Crystal; Theory; Interface dipole [eV]
zircon-type ZrSiO4 (110)/trigonal ZrS2 (0001); ML-r²SCAN+rVV10; 0.23
tetragonal AgInSe2 (103)/cubic NaCl (110); ML-r²SCAN+rVV10; 1.21
orthorhombic Pt2Ge3 (100)/monazite-type LaVO4 (001); ML-r²SCAN+rVV10; 0.31
P21/c La2Si2O7(011) on I-42m Cu2CdSiTe4(001); ML-r²SCAN+rVV10; -2.01
Fd-3m ZnFe2O4(100) on P212121 Ag2SiO3(011); ML-r²SCAN+rVV10; 1.24
rhombohedral Fe2O3 (0001)/β-K2SO4 (100); ML-r²SCAN+rVV10; 1.72
P63/mmc Zr2InN(10-10) on Pnma Sr2Ge(100); ML-r²SCAN+rVV10; 1.64
zinc-blende ZnTe (111)A/rhombohedral Al2O3 (0001), coincidence cell 2; ML-r²SCAN+rVV10; 0.13
rhombohedral Ca2PI (0001)/tetragonal Ba4As2O (001); ML-r²SCAN+rVV10; 0.45
orthorhombic ZnGeN2 (010)/rhombohedral BiI3 (0001); ML-r²SCAN+rVV10; 0.57
cubic ScN (100)/trigonal SrMg2As2 (0001); ML-r²SCAN+rVV10; -0.28
trigonal SrMg2Sb2 (10-11)/hexagonal LaSeF (10-10); ML-r²SCAN+rVV10; 0.20
orthorhombic YAlO3 (110)/cubic Li2Te (111); ML-r²SCAN+rVV10; -0.13
orthorhombic Sr2SnS4 (100)/CuPtO2 (110) (I-42d); ML-r²SCAN+rVV10; -1.61
cubic KCl (100)/orthorhombic BaCu2Se2 (100); ML-r²SCAN+rVV10; -1.47
cubic Ar (110)/perovskite KTaO3 (110); ML-r²SCAN+rVV10; -0.17
trigonal Tm2O2S (01-11)/monoclinic ZnSiO3 (110); ML-r²SCAN+rVV10; -1.04
cubic VN (100)/ferroelectric orthorhombic HfO2 (210); ML-r²SCAN+rVV10; -0.25
cubic FeCo (110)/rhombohedral GeSb2Te4 (0001); ML-r²SCAN+rVV10; 0.68
wurtzite-derived Zn2PN3 (100)/chalcopyrite CuInTe2 (110), coincidence cell 2; ML-r²SCAN+rVV10; -0.24
tetragonal PrOCl (001)/L-Mg2NF (001); ML-r²SCAN+rVV10; 0.14
cubic CaF2 (111)/monoclinic Y2SiO5 (11-1); ML-r²SCAN+rVV10; 0.00
trigonal Ta2C (0001)/cubic CdS (110); ML-r²SCAN+rVV10; 0.72
palmierite-type Sr3V2O8 (0001)/cubic SiGe (110); ML-r²SCAN+rVV10; -1.11
zinc-blende ZnTe (110)/cubic Mg3NF3 (100), coincidence cell 2; ML-r²SCAN+rVV10; 1.38
Fd-3m Pd13Te3(100) on P21/c ZrO2(11-1); ML-r²SCAN+rVV10; 0.25
monoclinic MgMoO4 (110)/half-Heusler TmNiSb (100); ML-r²SCAN+rVV10; -0.32
Fm-3m Mg2Si(111) on Fm-3m SrSe(100); ML-r²SCAN+rVV10; 0.51
Im-3m W(110) on C2/c NdNbO4(010); ML-r²SCAN+rVV10; 1.29
trigonal CaMg2Sb2 (0001)/tetragonal Bi2OS2 (001); ML-r²SCAN+rVV10; -0.30
spinel Co3O4 (100)/cubic BaSe (100); ML-r²SCAN+rVV10; 1.56
Fm-3m NaBr(110) on I41/amd TbAsO4(110); ML-r²SCAN+rVV10; -0.75